Predictions of a model fitted to DFT for materials that may not exist (not calculations):

At the ML-r2SCAN+rVV10 level, ZnGeSbTe glass (atomic ratio Zn:Ge:Sb:Te = 12:15:11:62) (remark: a learned potential made the glass) shows a formation energy of -0.04 eV/atom.

At the ML-r2SCAN meta-GGA level, CaAl2O4 (monocalcium aluminate) (space group P-4) (remark: without LO-TO splitting) shows a highest zone-center phonon of 891 cm⁻¹.

According to ML-DFT (PBEsol), a (0001)-oriented V4C3Te surface (space group P63/mmc) has a surface energy of 0.40 J/m².

According to ML-r2SCAN+rVV10, Zn31.9Ga9.6Sn4.1O54.4 glass (remark: a learned potential made the glass) has a formation energy of -1.68 eV/atom.

According to ML-r2SCAN meta-GGA, BaLa2H8 (space group Immm) has a shear modulus of 33.9 GPa.

According to ML-r2SCAN meta-GGA, a Co3Cr gate electrode on a-ZrO2 (remark: a learned potential made the glass; this method failed a lab check) has an effective work function of 4.33 eV.

According to ML-r2SCAN meta-GGA, the (100) surface of NaBr (space group Fm-3m) has an ionization energy of 6.67 eV.

According to ML-HSE06 + spin-orbit coupling, the InxAl1−xAs (x = 0.4375)/In0.25Al0.75As0.3125P0.6875 interface (substrate: GaAs(001)) (remark: this method failed a lab check) has a hole barrier from the first layer into the second of 0.54 eV.

According to ML-r2SCAN meta-GGA, Tb2PtZn (space group Fm-3m) (remark: 4f levels left out) has an estimated band gap of 0.00 eV.

At the ML-r2SCAN meta-GGA level, the neutral v_O defect in Gd2Cu2As3O (space group P21/m) (O-rich) shows a formation energy of 5.53 eV.

At the ML-r2SCAN+rVV10 level, AuTcF6 (space group P-1) shows a formation energy of -1.91 eV per atom.

At the ML-r2SCAN meta-GGA level, K2BaYSe3I (space group P63) shows an electron effective mass of 0.80 electron masses.

According to ML-HSE06 hybrid DFT, WRe2Te4 (space group P-1) has an estimated band gap of 0.79 eV.

At the ML model of a dielectric-dependent hybrid + spin-orbit coupling level, the PbHfxTi1−xO3 (x = 0.25)/Sr0.5Ca0.5Sn0.5Ti0.5O3 interface (substrate: KNbO3(001)) (remark: this method failed a lab check) shows an electron barrier from the first layer into the second of 1.28 eV.

According to ML-r2SCAN+rVV10, CaZn7As2P14 (space group Pm) (temperature: 300) has a mean lattice thermal conductivity with one isotope of each element at 300 K by the Boltzmann equation in r2SCAN of 5.2 W/(m K).

According to ML-r2SCAN+rVV10 with HSE06 band edges, Fd-3m LaRu2(110) on Pm-3m TlBr(110) (remark: this method failed a lab check) has an electron barrier of -0.05 eV.

At the ML-HSE06 on a learned potential's paths level, v_O migration in HfOS (hafnium oxysulfide) (space group C2/m) (ion charge: -2, path: the easiest) shows a migration barrier of 0.94 eV.

According to ML-r2SCAN meta-GGA, LiAlTi2O6 (space group R3) (remark: without LO-TO splitting) has a highest zone-center phonon of 767 cm⁻¹.

At the ML-r2SCAN with HSE06 band edges level, the Li_Sr defect in Sr3W2O9 (space group C2/c) (remark: further charges may be stable) shows a transition level above valence band (+1/0) of 0.88 eV.

According to ML-r2SCAN with HSE06 band edges, the Al_Zr defect in ZrSiO4 (zirconium silicate) (space group I41/a) (remark: further charges may be stable) has a transition level above valence band (0/-1) of 1.18 eV.

At the ML-r2SCAN with HSE06 band edges level, ZrGe2 on ZnO(000-1) (remark: this method failed a lab check) shows an electron barrier of 0.38 eV.

According to ML-r2SCANh, Mg24CdHg7S32 (space group P-43m) has an estimated band gap of 2.98 eV.

According to ML-r2SCAN meta-GGA, Ca2Mn4Al2ZnNi2Ge2 (space group P4/mmm) has an estimated band gap of 0.00 eV.

At the ML-r2SCAN meta-GGA level, HfPt2Zn2 (space group I4/mmm) shows a bulk modulus of 169 GPa.

According to ML-r2SCAN meta-GGA, Ta in Ni at 450 K has a free energy of segregation to grain boundaries of -0.52 eV.

According to ML-r2SCAN+rVV10 with HSE06 band edges, P43212 ZnP2(001) on Fm-3m GeTe(100) has a valence offset (film less substrate) of -1.05 eV.

At the ML-r2SCAN+rVV10 with HSE06 band edges level, a Fm-3m Ni(110)/Fd-3m B(110) stack (remark: this method failed a lab check) shows an electron barrier of 1.77 eV.

According to ML-r2SCAN meta-GGA, Ta12.7Zr11.8Lu3.8Hf3.5O68.2 glass (remark: a learned potential made the glass) has a static dielectric constant of 20.0.

According to ML-r2SCAN meta-GGA, the neutral v_C defect in Sr4Ir3C5 (space group C2/m) (C-rich) has a formation energy of 1.52 eV.

At the ML-r2SCAN meta-GGA level, a (114)-oriented TmPt2Si2 surface (space group I4/mmm) shows a work function of 4.28 eV.

According to ML-r2SCAN meta-GGA, a dilute Sc solute in Al (space group Im-3m) has a heat of solution from its element of -1.19 eV.

At the ML-HSE06 hybrid DFT level, a (100)-oriented Ba4Au2O7 surface (space group P21/c) (from the bulk band edges) shows an ionization energy of 3.65 eV.